Machine-learning estimates, not calculations

Fd-3m C(111) on Fm-3m SrS(100) by ML-r2SCAN+rVV10 => work of separation per unit area 1 J/m2
tetragonal Ti₅Te₄(100)/hexagonal tantalum diboride (101̄2) junction by ML-r2SCAN+rVV10 => work of separation per unit area 1.4 J/m2
rhombohedral RbTmS₂(101̄1)/cubic magnesium selenide (100) junction by ML-r2SCAN+rVV10 => work of separation per unit area 0.3 J/m2
MgCu2-type YNi₂(100)/tetragonal hafnium dihydride (101) junction by ML-r2SCAN+rVV10 => work of separation per unit area 2.6 J/m2
C-type lutetium pyrosilicate (010)/M-fergusonite praseodymium niobate (221̄) junction by ML-r2SCAN+rVV10 => work of separation per unit area 1.4 J/m2
cubic neodymium monoselenide (100)/face-centered cubic gold(111) junction by ML-r2SCAN+rVV10 => work of separation per unit area 1.9 J/m2
C2/m Ta2Te3(20-1) on P42/mnm RuO2(100) by ML-r2SCAN+rVV10 => work of separation per unit area 0.3 J/m2
Im-3m Ta(110) on P2/c GdTaO4(001) by ML-r2SCAN+rVV10 (remark: this method failed a lab check: work of separation) => work of separation per unit area 2 J/m2
cubic Ca₃SnO(110)/cubic strontium zirconate (110) junction by ML-r2SCAN+rVV10 => work of separation per unit area 0.9 J/m2
L12 ScRh₃(111)/face-centered cubic aluminum(110) junction by ML-r2SCAN+rVV10 => work of separation per unit area 3.8 J/m2
Fm-3m Ni(110) on P42/mnm GeO2(100) by ML-r2SCAN+rVV10 (remark: this method failed a lab check: work of separation) => work of separation per unit area 1.4 J/m2
cubic ScAuSn(110)/hexagonal lithium peroxide (101̄2) junction by ML-r2SCAN+rVV10 => work of separation per unit area 4 J/m2
titanium nitride (001) on a magnesium carbonate (101̄4) substrate by ML-r2SCAN+rVV10 (remark: this method failed a lab check: a work of adhesion's change between two substrates) => interface separation energy 0.6 J/m2
cubic zirconium dodecaboride (100)/tetragonal SmSF(001) junction by ML-r2SCAN+rVV10 (remark: this method failed a lab check: work of separation) => work of separation per unit area 1.5 J/m2
triclinic CaGe₂O₅(100)/orthorhombic molybdenum trioxide (100) junction by ML-r2SCAN+rVV10 => work of separation per unit area 0.5 J/m2
Cmcm LaRh(010) on R-3m TlBiS2(0001) by ML-r2SCAN+rVV10 (remark: this method failed a lab check: work of separation) => work of separation per unit area 0.8 J/m2
rhombohedral zirconium dichloride (0001)/cubic cadmium sulfide (110) junction by ML-r2SCAN+rVV10 => work of separation per unit area 0.3 J/m2
tetragonal NbRu(101)/indium monoselenide (0001) [P6₃/mmc] junction by ML-r2SCAN+rVV10 (remark: this method failed a lab check: work of separation) => work of separation per unit area 1.7 J/m2
orthorhombic Pd₇Se₄(010)/trigonal Ti₃O(101̄1) junction by ML-r2SCAN+rVV10 => work of separation per unit area 4.6 J/m2
I4/mmm In(110) on Pa-3 PdSb2(100) by ML-r2SCAN+rVV10 => work of separation per unit area 1.2 J/m2
Ta(110) on Hf-ended SrHfO3(010) (orthorhombic perovskite structure) by ML-r2SCAN+rVV10 (remark: this method failed a lab check: a work of adhesion's change between two substrates) => interface separation energy 2 J/m2
body-centered cubic tungsten(110)/rhombohedral AgScO₂(011̄2) junction by ML-r2SCAN+rVV10 (remark: this method failed a lab check: work of separation) => work of separation per unit area 2.4 J/m2
cubic cesium lead fluoride (100)/tetragonal Ba₄Sb₂O(001) junction by ML-r2SCAN+rVV10 => work of separation per unit area 0.6 J/m2
C2/m NbAs2(20-1) on P4/mmm TiAlN2(001) [rock salt (100)] by ML-r2SCAN+rVV10 => work of separation per unit area 2.1 J/m2